Values estimated by a neural network for real and hypothetical materials:

Formula & Space group & Method & low-frequency dielectric constant \\
\hline
TiO(SO$_{3}$) & P2$_{1}$/c, monoclinic & ML-r2SCAN+U and HSE06 & 17 \\
MgCd8Hg2Te8S3 & P-1 & ML-r2SCAN & 12 \\